Machine-learning estimates, not calculations

| Formula | Theory | Remark | Work of separation [J/m²] |
|---|---|---|---|
| Cu2ZnGeS4(001)/ferroelectric orthorhombic HfO2(100) | surrogate r2SCAN+rVV10 | - | 1.03 |
| NbP(101)/Pt2Ge(11-21) | surrogate r2SCAN+rVV10 | - | 3.02 |
| Mo2C(010)/V2GaC(0001) | surrogate r2SCAN+rVV10 | - | 5.2 |
| Na(110) on a BeAl2O4(101) (olivine type) substrate | surrogate r2SCAN+rVV10 | this method failed a lab check: a work of adhesion's change between two substrates | 0.92 |